{"compound": "LiCa4YMg2S8", "space_group": "C2/m", "method": "ML-r2SCAN+rVV10", "isotropic average of the lattice thermal conductivity tensor at 300 K without isotopic disorder (phonon Boltzmann equation, r2SCAN meta-GGA) [W/(m K)]": 3.9}
{"compound": "Al4As2Se9", "space_group": "P2/c", "system": "T = 300 K", "method": "ML-r2SCAN+rVV10", "κ_L (isotopically pure) [W/(m K)]": 1.79}
{"compound": "HfZrTiO6", "space_group": "P-4", "system": "T = 300 K", "method": "ML-DFT (r2SCAN)", "κ_L (isotopically pure) [W/(m K)]": 3.5}
{"compound": "NiZrGe2O7", "space_group": "C2", "system": "T = 300 K", "method": "ML-DFT (r2SCAN)", "κ_L (isotopically pure) [W/(m K)]": 3.3}
{"compound": "Rb4In4As4P3", "space_group": "Pbcm", "method": "ML-r2SCAN+rVV10", "isotropic average of the lattice thermal conductivity tensor at 300 K without isotopic disorder (phonon Boltzmann equation, r2SCAN meta-GGA) [W/(m K)]": 0.96}
{"compound": "BaInYO4", "space_group": "Imma", "system": "T = 300 K", "method": "ML-DFT (r2SCAN)", "κ_L (isotopically pure) [W/(m K)]": 5.1}
{"compound": "ScGaAs2", "space_group": "Pna21", "system": "at 300 K", "method": "ML-r2SCAN+rVV10", "κ_L (isotopically pure) [W/(m K)]": 5.1}
{"compound": "MnNi7W12O32", "space_group": "Cm", "method": "ML-DFT (r2SCAN)", "isotropic average of the lattice thermal conductivity tensor at 300 K without isotopic disorder (phonon Boltzmann equation, r2SCAN meta-GGA) [W/(m K)]": 9.5}
{"compound": "Ge3N4", "space_group": "P31c", "method": "ML-DFT (r2SCAN)", "isotropic average of the lattice thermal conductivity tensor at 300 K without isotopic disorder (phonon Boltzmann equation, r2SCAN meta-GGA) [W/(m K)]": 52}
{"compound": "InGe2SbTe6", "space_group": "P312", "method": "ML-r2SCAN+rVV10", "isotropic average of the lattice thermal conductivity tensor at 300 K without isotopic disorder (phonon Boltzmann equation, r2SCAN meta-GGA) [W/(m K)]": 1.43}
{"compound": "CrOF", "space_group": "Pmmn", "system": "T = 300 K", "method": "ML-r2SCAN+U", "κ_L (isotopically pure) [W/(m K)]": 47}
{"compound": "GdBi3Te2S4", "space_group": "P-421m", "method": "ML-r2SCAN+rVV10", "isotropic average of the lattice thermal conductivity tensor at 300 K without isotopic disorder (phonon Boltzmann equation, r2SCAN meta-GGA) [W/(m K)]": 1.43}
{"compound": "AlZn4Co2W5O20", "space_group": "C2/c", "system": "T = 300 K", "method": "ML-r2SCAN+U", "κ_L (isotopically pure) [W/(m K)]": 4.9}
{"compound": "Rb8Ta6O19", "space_group": "R-3", "method": "ML-DFT (r2SCAN)", "isotropic average of the lattice thermal conductivity tensor at 300 K without isotopic disorder (phonon Boltzmann equation, r2SCAN meta-GGA) [W/(m K)]": 0.59}
{"compound": "Cs2GeS4", "space_group": "C2/m", "system": "temperature: 300", "method": "ML-r2SCAN+rVV10", "isotropic average of the lattice thermal conductivity tensor at 300 K without isotopic disorder (phonon Boltzmann equation, r2SCAN meta-GGA) [W/(m K)]": 0.72}
{"compound": "CaCu2O3", "space_group": "P-1", "system": "T = 300 K", "method": "ML-DFT (r2SCAN)", "κ_L (isotopically pure) [W/(m K)]": 6.5}
{"compound": "BaAg2SnTe4", "space_group": "I222", "method": "ML-r2SCAN+rVV10", "isotropic average of the lattice thermal conductivity tensor at 300 K without isotopic disorder (phonon Boltzmann equation, r2SCAN meta-GGA) [W/(m K)]": 0.50}
{"compound": "Sr2Ge3As5Se9", "space_group": "P-1", "system": "T = 300 K", "method": "ML-r2SCAN+rVV10", "κ_L (isotopically pure) [W/(m K)]": 0.62}
{"compound": "ZnSi3ON4", "space_group": "P-6", "system": "temperature: 300", "method": "ML-DFT (r2SCAN)", "isotropic average of the lattice thermal conductivity tensor at 300 K without isotopic disorder (phonon Boltzmann equation, r2SCAN meta-GGA) [W/(m K)]": 47}
{"compound": "Na2MnSnCl6", "space_group": "R3", "system": "T = 300 K", "method": "ML-r2SCAN+U+rVV10", "κ_L (isotopically pure) [W/(m K)]": 0.69}
{"compound": "CuMn2AlTe4", "space_group": "I-4", "system": "temperature: 300", "method": "ML-r2SCAN+rVV10", "isotropic average of the lattice thermal conductivity tensor at 300 K without isotopic disorder (phonon Boltzmann equation, r2SCAN meta-GGA) [W/(m K)]": 7.6}
{"compound": "Na8S7O", "space_group": "P-62c", "system": "T = 300 K", "method": "ML-r2SCAN+rVV10", "κ_L (isotopically pure) [W/(m K)]": 1.23}
{"compound": "NaAlSn5", "space_group": "P1", "system": "temperature: 300", "method": "ML-r2SCAN+rVV10", "isotropic average of the lattice thermal conductivity tensor at 300 K without isotopic disorder (phonon Boltzmann equation, r2SCAN meta-GGA) [W/(m K)]": 1.03}
{"compound": "In2Sb3N7", "space_group": "P-421m", "system": "temperature: 300", "method": "ML-DFT (r2SCAN)", "isotropic average of the lattice thermal conductivity tensor at 300 K without isotopic disorder (phonon Boltzmann equation, r2SCAN meta-GGA) [W/(m K)]": 6.2}
{"compound": "Zn2AsN3", "space_group": "Cmc21", "method": "ML-DFT (r2SCAN)", "isotropic average of the lattice thermal conductivity tensor at 300 K without isotopic disorder (phonon Boltzmann equation, r2SCAN meta-GGA) [W/(m K)]": 40}
{"compound": "Mg11ZnO12", "space_group": "P-3m1", "system": "temperature: 300", "method": "ML-DFT (r2SCAN)", "isotropic average of the lattice thermal conductivity tensor at 300 K without isotopic disorder (phonon Boltzmann equation, r2SCAN meta-GGA) [W/(m K)]": 21.4}
{"compound": "Mg4SrSe5", "space_group": "P21", "system": "temperature: 300", "method": "ML-DFT (r2SCAN)", "isotropic average of the lattice thermal conductivity tensor at 300 K without isotopic disorder (phonon Boltzmann equation, r2SCAN meta-GGA) [W/(m K)]": 2.87}
{"compound": "ScTiSbO6", "space_group": "Pnc2", "system": "T = 300 K", "method": "ML-DFT (r2SCAN)", "κ_L (isotopically pure) [W/(m K)]": 10.1}
{"compound": "KPb4(PO4)3", "space_group": "R3c", "system": "T = 300 K", "method": "ML-DFT (r2SCAN)", "κ_L (isotopically pure) [W/(m K)]": 0.64}
{"compound": "Sb4As6S5", "space_group": "C2", "system": "T = 300 K", "method": "ML-r2SCAN+rVV10", "κ_L (isotopically pure) [W/(m K)]": 1.77}
{"compound": "Zn3S2Br2", "space_group": "R32", "system": "T = 300 K", "method": "ML-r2SCAN+rVV10", "κ_L (isotopically pure) [W/(m K)]": 1.24}
{"compound": "Be4Al4Sn4P9N3", "space_group": "P-1", "method": "ML-r2SCAN+rVV10", "isotropic average of the lattice thermal conductivity tensor at 300 K without isotopic disorder (phonon Boltzmann equation, r2SCAN meta-GGA) [W/(m K)]": 17.8}